Calculated results with some random noise added

Within approximate DFT-HSE06, the Zr–C complex (Zr_{Al}–C_{N}) in wurtzite AlN (space group P6₃mc, No. 186) (remark: at or just beyond a band edge in HSE06) is found to have a (1−/2−) level relative to the valence band maximum of 5.82 eV.

The Mg–C complex (Mg_{B}–C_{B}) in cubic BN was studied in approximate DFT-HSE06, where its E_bind (positive = bound) for C_{B}¹⁺ + Mg_{B}⁰ ⇌ (C_{B}-Mg_{B})¹⁺ equals 0.21 eV.

Within approximate DFT-HSE06, Mg on Sc's site next to a vacancy of O in cubic Sc2O3 (space group Ia-3) is found to have an E_bind (positive = bound) for Mg_{Sc}¹⁻ + V_{O}¹⁺ ⇌ (Mg_{Sc}-V_{O})⁰ of 0.82 eV.

Within approximate DFT-HSE06, the P–N complex (P_{C}–N_{C}) in diamond (C) is found to have an E_bind (positive = bound) for N_{C}¹⁺ + P_{C}¹⁺ ⇌ (N_{C}-P_{C})²⁺ of -0.55 eV.

Within approximate DFT-r2SCAN, interstitial F diffusion in rutile GeO₂ (space group P4₂/mnm, No. 136) (1- charge state) is found to have a [0 0 1] migration barrier of 0.21 eV.

Within approximate DFT-HSE06, the H–In complex (Hᵢ–In_{Ga}) in monoclinic Ga₂O₃ is found to have an E_bind (positive = bound) for In_{Ga}⁰ + Hᵢ¹⁺ ⇌ (In_{Ga}-Hᵢ)¹⁺ of -0.25 eV.

Al on Hf's site next to interstitial H in HfZrO4 (space group Pc) (an ordered alloy) was studied in approximate DFT-HSE06, where its (1+/0) level relative to the valence band maximum equals 0.61 eV.

The Se–B complex (Se_{Si}–B_{Si}) in diamond cubic Si was studied in approximate DFT-HSE06, where its E_bind (positive = bound) for Fermi level in the middle of the gap equals 1.32 eV.

The C–C complex (C_{O}–C_{Al}) in sapphire (Al₂O₃) was studied in approximate DFT-HSE06 (remark: the host may rearrange around C_Al–C_O(+4); a level of C_Al–C_O may be missing), where its (4+/3+) level's depth below the conduction band minimum equals 6.6 eV.

In-vacancy-assisted migration of In-site Si in bixbyite In₂O₃ (space group Ia3̄, No. 206) (2- charge state) was studied in approximate DFT-r2SCAN, where its 3D migration barrier equals 2.21 eV.

Interstitial La diffusion in orthorhombic Si₂N₂O (space group Cmc2₁, No. 36) (3+ charge state) was studied in approximate DFT-r2SCAN, where its [0 0 1] migration barrier equals 1.88 eV.

Within approximate DFT-HSE06, the Ti–Mg complex (Ti_{Hf}–Mg_{Hf}) in HfO₂ (space group Pca2₁, No. 29) (remark: the host may rearrange around Mg_Hf–Ti_Hf(0); the host may rearrange around Mg_Hf(0)) is found to have an E_bind (positive = bound) for Mg_{Hf}⁰ + Ti_{Hf}⁰ ⇌ (Mg_{Hf}-Ti_{Hf})⁰ of 1.43 eV.

The S–Mg complex (S_{As}–Mg_{Ga}) in zinc-blende GaAs (space group F4̄3m, No. 216) was studied in approximate DFT-HSE06, where its E_bind (positive = bound) for neutral defects equals 2.31 eV.

Within approximate DFT-r2SCAN, Mo-vacancy-assisted migration of Mo-site Ni in bcc Mo (space group Im3̄m, No. 229) is found to have a 3D migration barrier of 1.45 eV.

Within approximate DFT-r2SCAN, interstitial H diffusion in rock-salt TiC (space group Fm3̄m, No. 225) is found to have a 3D migration barrier of 0.53 eV.

The Zn–Be complex (Zn_{Ga}–Be_{Ga}) in GaSb-I was studied in approximate DFT-HSE06, where its E_bind (positive = bound) for neutral defects equals 0.15 eV.

Within approximate DFT-HSE06, the Ta–Si complex (Ta_{Zr}–Si_{Zr}) in monoclinic ZrO₂ (space group P2₁/c, No. 14) is found to have an E_bind (positive = bound) for neutral defects of -0.19 eV.

The vacancy–vacancy complex (V_{O}–V_{La}) in rhombohedral AlLaO₃ (space group R3̄c, No. 167) was studied in approximate DFT-HSE06, where its E_bind (positive = bound) for V_{La}⁰ + V_{O}²⁺ ⇌ (V_{La}-V_{O})²⁺ equals 0.44 eV.

Within approximate DFT-r2SCAN, N-vacancy-assisted migration of N-site O in β-Si₃N₄ (space group P6₃/m, No. 176) (2+ charge state) (remark: At the highest saddle the closed shell isn't the lowest electronic state) is found to have a [0 0 1] migration barrier of 5.58 eV.

The B–Al complex (B_{Si}–Al_{Si}) in HfSiO₄ (space group I4₁/amd, No. 141) was studied in approximate DFT-HSE06 (remark: Al_Si–B_Si can rearrange into a lower defect), where its (1−/2−) level relative to the valence band maximum equals 1.44 eV.

Within approximate DFT-HSE06, the H–Zn complex (Hᵢ–Zn_{Cu}) in cuprite Cu₂O is found to have an E_bind (positive = bound) for Zn_{Cu}¹⁺ + Hᵢ¹⁺ ⇌ (Zn_{Cu}-Hᵢ)²⁺ of -0.33 eV.

Within approximate DFT-r2SCAN, Zn-vacancy-assisted migration of Zn-site Si in zinc-blende ZnTe (space group F4̄3m, No. 216) (neutral charge state) is found to have a 3D migration barrier of 1.68 eV.

Se on P's site next to Si on In's site in zinc-blende InP (space group F-43m) was studied in approximate DFT-HSE06, where its E_bind (positive = bound) for Fermi level in the middle of the gap equals -0.46 eV.

Within approximate DFT-HSE06, the P–Na complex (P_{Te}–Na_{Cd}) in cubic CdTe (remark: the host may rearrange around Na_Cd–P_Te(0); a lower state of Na_Cd–P_Te(0) may be missing) is found to have a (0/1−) level relative to the valence band maximum of 0.37 eV.